Approximate values: calculated results with some random noise added.

We report the approximate DFT-HSE06 3D migration barrier for Sn_i migration in Al2O3 (aluminum oxide) (R-3c, corundum, +4 charge state) (remark: 1 of the search's elastic bands or relaxations gave no result, which could hide a lower path; In r2SCAN a form with the displaced host atom further from the guest, or the host further rearranged, lies up to 0.4 eV below the lowest compact form) as about 3.5 eV.
Estimated conduction band offset of the top layer with respect to the bottom layer for GaGeTe on PbI2 (approximate r²SCAN+rVV10 with HSE06 band edges): about 0.19 eV.
In the approximate HSE06 (Ansatz, on a learned potential's structure, coarse mesh) description of the Σ = 11 (332) boundary in molybdenum with O and S co-segregated to the large-volume and small-volume substitutional sites respectively, the segregation energy per defect is -1.72 eV.
In the case of the (Ti_Al–H_i) defect complex in α-aluminum oxide (R-3c), the (+/0) CTL above the VBM from approximate PBE0 is 4.29 eV.
The entry for N on O's site next to Sr on La's site in rhombohedral LaAlO3 (R-3c) records the approximate DFT-HSE06 metastable (4+/3+) CTL below the CBM as 4.8 eV.
For reference, the approximate DFT-HSE06 association energy for neutral pair from neutral constituents (energy released on pairing) for the (B_Si–Be_Si) defect complex in 4H-silicon carbide is about 0.8 eV.
As for ZrSeS on HfS2, the conduction band offset of the top layer with respect to the bottom layer with approximate r²SCAN+rVV10 with HSE06 band edges comes out at -0.4 eV.
The approximate r²SCAN+rVV10 with HSE06 band edges value of the valence band offset of the film with respect to the substrate for I41/amd HfSiO4(101) on I-42m Cu2WS4(001) is about -0.28 eV.
What does approximate DFT-r2SCAN give for the highest transition-state energy among solute hops of vanadium migration by the vacancy mechanism in W (Im-3m, bcc, on W's site, paired with a vacancy of W)? 1.47 eV.
The lowest energy found at a separation of 4.52 Å relative to the nearest-neighbor pair (charge state -1) obtained with approximate DFT-r2SCAN for the (Ba_Hf–F_O) defect complex in monoclinic hafnia (P21/c) is about 0.6 eV.
[approximate DFT-HSE06] The band line-up shift (Si0.75Ge0.25 minus Si) for N_Ge or N_Si at the Si0.75Ge0.25/Si(110) interface (1.19×10¹⁴ cm⁻²) (remark: another sort of site lies lower; the alloy is an ordered stand-in) is about 0.0 eV.
Estimated grain boundary segregation free energy for Pd with Hf in solid solution (900 K) (approximate DFT-r2SCAN): 0.3 eV.
In approximate HSE06 (VASP, unrelaxed, k points: 4), the segregation energy relative to the bulk associated with Si0.5Ge0.5 contacted by amorphous Ti0.33(Si,Ge)0.67 (sample 4) with Se in place of Ge at site 3 of plane 4 (neighboring atoms: 1 Ge, 3 Si) is -0.4 eV.
With the approximate DFT-r2SCAN functional, the migration barrier along [0 0 1] for Zn_i migration in HfSiO4 (hafnium orthosilicate) (I41/amd, zircon-type, +2 charge state) works out to 0.18 eV.
In the case of CuAl2 on CdS(10-10) (remark: this method failed its lab check), the p-type SBH from approximate r²SCAN with HSE06 band edges is about 2.36 eV.
The approximate HSE06 + SOC valence band offset of the first layer with respect to the second layer for the junction between ZnSe1−xTex (x = 0.125) and ZnS1−xTex (x = 0.25), pseudomorphic on GaAs(001) is about -0.1 eV.
Within approximate r²SCAN+rVV10 with HSE06 band edges, the p-type SBH for P63/mmc MnAs(10-10) on P21/c SrNb2O6(010) (remark: this method failed a lab check: a barrier's change between two metals on one substrate) comes to 3.1 eV.
